Wherever a method is named below, the value is a machine-learned estimate of what it would give, not a calculation or measurement. Some random noise has been added.

With ML-estimated r2SCAN, the segregation energy per atom (most stable interface position minus a position inside the semiconductor) for substitutional Si where Pt meets Ge(111) (remark: an idealized interface) is -1.1 eV.
Question: For an interstitial O atom where C49-TiSi2 meets SiGe(001) (remark: an idealized interface), what is the interfacial dopant segregation energy in ML-estimated r2SCAN? Answer: -1.5 eV.
The ML-estimated r2SCAN value of the bulk-to-interface transfer energy (dopant energy at the best interface site minus that in the semiconductor) for a single Al interstitial at the buried interface of Mo2C (ζ-Fe2N type)-covered SiGe(001) (remark: an idealized interface) is about -3.4 eV.
In the ML-estimated HSE06 description of Al at an interstitial site as a nearest neighbour of Si occupying one O site in θ-Al2O3, the pair binding strength (energy by which the neutral pair lies below its separate neutral constituents) is 3.1 eV.
If ML-estimated HSE06 is used for a pair of adjacent defects in germanium comprising W at a site normally held by Ge and a single Cr interstitial, the resulting neutral-state binding energy is 2.5 eV.
Turning to the Ir(111)/B-ended aluminium diboride-type VB2(0001) boundary decorated with a sheet density of 5.6e14 B atoms per cm² (remark: not checked against measurements), the ML-estimated r2SCAN interfacial work of separation (both surfaces relaxed, impurity retained by the one that binds it more strongly) amounts to 3.49 J/m².
[ML-estimated HSE06] The neutral-pair binding energy for Na at an interstitial site and the Ru interstitial in adjacent positions in the germanium lattice is about 1.5 eV.
The value we adopt for the ML-estimated HSE06 neutral-pair binding energy (positive when the pair is more stable than its separate neutral parts) of the nearest-neighbour pair of the Sn-on-Si substitution and Au at an interstitial site in β-Si3N4 is 0.5 eV.
Estimated interface segregation energy for one Zr atom in an interstitial position at the interface between ScIr2 and SiGe(110) (remark: an idealized interface) (ML-estimated r2SCAN): -2.09 eV.
The predicted work of adhesion (energy per area to part the interface into relaxed surfaces, leaving the impurity where the energy is lower) for an interface holding F at 0.54 monolayer coverage between Pt(001) and X1 oxyorthosilicate-type La2SiO5(100) (remark: this method failed a lab check: a work of adhesion's change between two substrates), using ML-estimated r2SCAN+rVV10, is about 1.29 J/m².
ML-estimated r2SCAN+rVV10 relaxed work of separation (cost per unit area of detaching the film, with the impurity on the more favourable face) for molybdenum disilicide-type MoSi2(001) covered first with C at 4.9 atoms per nm² and then with TiN(001) (remark: this method has passed no lab check, and failed one on pairs that react): 1.90 J/m².
